Approximate values from a learned model for materials that may not exist (not simulated directly):

With ML-r²SCAN+rVV10, we obtain for Ba6BiSe2Cl3 (space group C2/m) a ΔE<sub>f</sub> of -2.2 eV per atom.

Calculations on Y<sub>2</sub>Ni<sub>3</sub>ZnGe<sub>4</sub> (space group I-4m2, tetragonal) with ML-DFT-r2SCAN yield a ΔE<sub>f</sub> of -0.7 eV per atom.

Calculations on CsRb<sub>2</sub>KBr<sub>4</sub> (space group P-6c2, hexagonal) with ML-r²SCAN+rVV10 yield a ΔE<sub>f</sub> of -2.0 eV per atom.

With ML-DFT-r2SCAN, we obtain for Ti2TaO6 (space group P42/mnm) a ΔE<sub>f</sub> of -3.2 eV per atom.